{"formula": "film of MoC(10-10) on CuPN2(110)", "xc": "ML-r²SCAN+rVV10 with HSE06 band edges", "remark": "this method failed a lab check", "n-type barrier height [eV]": 1.82}
{"formula": "Cmcm TiSi2(010) on P42/nmc ZrO2(101)", "xc": "ML-r²SCAN+rVV10 with HSE06 band edges", "remark": "this method failed a lab check", "n-type barrier height [eV]": 1.27}
{"formula": "film of LaTe(100) on CuScO2(10-10)", "xc": "ML-r²SCAN+rVV10 with HSE06 band edges", "remark": "this method failed a lab check", "n-type barrier height [eV]": 0.86}
{"formula": "film of PdSb2(100) on As2Te3(100)", "xc": "ML-r²SCAN+rVV10 with HSE06 band edges", "remark": "this method failed a lab check", "n-type barrier height [eV]": 0.26}
{"formula": "film of Nb2AlC(0001) on Ca2Sn(001)", "xc": "ML-r²SCAN+rVV10 with HSE06 band edges", "remark": "this method failed a lab check", "n-type barrier height [eV]": 0.33}
{"formula": "film of ScPt3(100) on ZnAs2(100)", "xc": "ML-r²SCAN+rVV10 with HSE06 band edges", "remark": "this method failed a lab check", "n-type barrier height [eV]": 0.49}
{"formula": "film of Al(111) on Si2N2O(110), coincidence cell 4", "xc": "ML-r²SCAN+rVV10 with HSE06 band edges", "remark": "this method failed a lab check", "n-type barrier height [eV]": 3.65}
{"formula": "film of NdZn(100) on Gd3NbO7(010)", "xc": "ML-r²SCAN+rVV10 with HSE06 band edges", "remark": "this method failed a lab check; 4f levels left out", "n-type barrier height [eV]": 0.53}